K5RuO6 (C2/m) was studied in ML-r2SCAN, where its hole mass equals 13.2 m_e. potassium neodymium tungstate (P2_1) was studied in ML-r2SCAN, where its hole mass equals 5.9 m_e.